Estimated by a model fitted to DFT

* zinc-blende GaAs, substitutional Al on the Ga sublattice next to a Si atom occupying an As site: ML-HSE06 binding energy evaluated at the valence band's top -0.09 eV
* monoclinic HfO2, Ca atom occupying a Hf site next to P on the O site: ML-HSE06 binding energy for Ca_Hf(-2) + P_O(+3) → Ca_Hf–P_O(+1) 2.23 eV
* α-quartz SiO2, Sr at a site normally held by Si and Mg occupying one Si site side by side: ML-predicted HSE06 pair binding energy for a Fermi level at the valence band's top 1.05 eV
* wurtzite ZnO, B on Zn's site next to Nb on Zn's site: surrogate HSE06 binding energy (positive if they attract) (B_Zn(+1) + Nb_Zn(+1) → B_Zn–Nb_Zn(+2)) -0.18 eV